Machine-learning estimates, not calculations

| Crystal | Space group | System | Theory | Remark | Result |
|---|---|---|---|---|---|
| cubic InP | F-43m | complex of Mn replacing an In atom and W substituting for In | ML-predicted HSE06 | - | complex binding energy, Mn_In(-1) + W_In(+1) → Mn_In–W_In(0) 0.44 eV |
| α-quartz SiO2 | - | Al atom occupying a Si site next to Se in place of one O atom | ML-predicted HSE06 | - | energy lowering upon pairing, Al_Si(-1) + Se_O(+1) → Al_Si–Se_O(0) 1.81 eV |
| HfO2 | Pca21 | Sc_Hf-W_Hf pair | surrogate HSE06 | shallow levels aren't counted | transition level above valence band (-4/-5) 5.54 eV |
| Hf0.5Zr0.5O2 in hafnia's polar orthorhombic form, with Hf and Zr in alternate (001) planes | - | Li on the Hf sublattice in the first coordination shell of the Al_Hf substitutional defect | ML-estimated HSE06 | shallow levels aren't counted | position of the -1/-2 level above the VBM 1.43 eV |
| zinc-blende ZnS | - | complex of an interstitial Cr atom and Ag on the Zn sublattice at nearest-neighbour separation | surrogate HSE06 | shallow levels aren't counted | transition level for +1/0 relative to the VBM 1.49 eV |
| bixbyite Sc2O3 | - | V_O-C_i complex | ML-HSE06 | - | binding energy (positive if they attract) (v_O(+2) + C_i(+2) → v_O–C_i(+4)) 0.12 eV |
| fluorite CaF2 | - | interstitial Cu next to interstitial F | estimated HSE06 | - | binding energy (positive if they attract) (Fermi level at mid-gap) 0.85 eV |
| beta-Ga2O3 | C2/m | nearest-neighbour pair of interstitial Mn and Zr on the Ga sublattice | surrogate HSE06 | - | neutral-state association energy 0.04 eV |
| GeO2 | P3121 | mobile interstitial Se, q = -2, α-quartz | ML-estimated r2SCAN | - | diffusion barrier 0.59 eV |
| cubic BAs | F-43m | Hf on B's site next to interstitial Cu | ML-estimated HSE06 | - | binding energy for E_F pinned at mid-gap -0.12 eV |
| rutile SnO2 | P42/mnm | C_O-Si_Sn complex | ML-predicted HSE06 | - | neutral binding energy 1.36 eV |
| LaAlO3 | R-3c | mobile interstitial Ga in the +1 charge state, rhombohedral | ML-predicted r2SCAN | - | long-range migration barrier 1.3 eV |
| MgO | - | Sn interstitial [0], rock-salt | ML-predicted HSE06 | - | migration barrier 0.64 eV |
| diamond-cubic Ge | Fd-3m | O_Ge-Sn_Ge complex | ML-predicted HSE06 | - | binding energy (positive if they attract) (between neutral defects) 0.65 eV |
| Si2N2O | - | interstitial Mn atoms with charge +1, orthorhombic | ML-HSE06 | - | energy barrier for diffusion (excluding formation) 0.32 eV |
| 2H-WS2 | P63/mmc | N at a S site next to Sr substituting for W | ML-predicted HSE06 | shallow levels aren't counted | (0/-1) level measured from the valence band maximum 0.32 eV |
| wurtzite AlN | P63mc | I_N substitutional defect paired with the N interstitial at nearest-neighbour distance | estimated HSE06 | shallow levels aren't counted | transition level above valence band (+2/+1) 0.87 eV |
| A-La2O3 | - | complex of the H_i defect and the B-on-La substitution at nearest-neighbour separation | surrogate HSE06 | - | reaction energy gain for B_La(+2) + H_i(+1) → B_La–H_i(+3) 0.67 eV |
| 4H-SiC | - | Ag at a site normally held by Si immediately neighbouring a single Sb atom replacing Si | estimated HSE06 | - | binding energy for E_F pinned at the conduction band's bottom 1.1 eV |
| Cu2O | Pn-3m | C_Cu-In_Cu complex | estimated HSE06 | - | E_B (neutral) 0.63 eV |
| hafnon, HfSiO4 | - | +2 state of interstitial Ge atoms | ML-estimated r2SCAN | - | migration enthalpy 0.82 eV |
| silicon | - | In on the Si sublattice and one N atom in an interstitial position on neighbouring sites | ML-predicted HSE06 | shallow levels aren't counted | thermodynamic 0/-1 level above the valence band 1.12 eV |
| cubic diamond (C) | - | Y_C substitution paired with a K_i interstitial | ML-estimated HSE06 | - | binding energy evaluated at the valence band's top 0.62 eV |
| wurtzite ZnO | - | Ga replacing a Zn atom next to Lu replacing a Zn atom | ML-estimated HSE06 | - | binding energy (positive if they attract) (Ga_Zn(+1) + Lu_Zn(+1) → Ga_Zn–Lu_Zn(+2)) -0.44 eV |
| YF3 | - | As on interstitial sites carrying total charge +1, orthorhombic | surrogate HSE06 | - | migration energy 1.02 eV |
| h-BN | P63/mmc | Ca on B's site next to N on B's site | ML-estimated HSE06 | - | binding energy of the +1 complex 2.4 eV |
| monoclinic ZrO2 | - | In_Zr substitution paired with a H_i interstitial | ML-predicted HSE06 | shallow levels aren't counted | distance of the 0/-2 level below the conduction band 0.94 eV |
| zinc-blende ZnSe | - | first-neighbour pair formed by Mn at a site normally held by Zn and the Zn monovacancy | estimated HSE06 | shallow levels aren't counted | ε(0/-1) referenced to the valence band edge 0.46 eV |
| zircon (ZrSiO4) | - | interstitial Na paired with In on the Zr sublattice at nearest-neighbour distance | surrogate HSE06 | - | binding energy (positive if they attract) (In_Zr(-1) + Na_i(+1) → In_Zr–Na_i(0)) 0.59 eV |
| α-Al2O3 | - | nearest-neighbour pair of one Cu atom in place of a host Al atom and Fe at a site normally held by Al | ML-HSE06 | shallow levels aren't counted | thermodynamic charge transition level (-2/-3) from the valence band 5.26 eV |
| bixbyite In2O3 | - | one Mo atom in place of a host In atom and the Ta_In substitutional defect on neighbouring sites | ML-predicted HSE06 | - | defect-pair binding energy for Mo_In(+3) + Ta_In(+2) → Mo_In–Ta_In(+5) -1.78 eV |
| InGaZnO4 | P2/m | nearest-neighbour pair of Zr at a site normally held by Zn and Be substituting for Zn, an ordered alloy | surrogate HSE06 | - | binding energy for all-neutral constituents 0.22 eV |